ML estimates (not calculations)

ML-HSE06 run on rhombohedral Ra3SmInS6 (No. 167) (remark: 4f levels left out) finished: estimated band gap = 3.22 eV
ML-PBEsol run on Pd4Ge3As9 (R3) finished: bulk modulus = 106 GPa
ML-HSE06 run on monoclinic Cu2HfTe3 (No. 12), N_Te (remark: further charges may be stable) finished: transition level above valence band (0/-1) = 0.03 eV
ML-r2SCAN+rVV10 run on melt-quenched amorphous Ge6Si9Te40Se45 (at.%) (remark: a learned potential made the glass) finished: formation energy = -0.07 eV/atom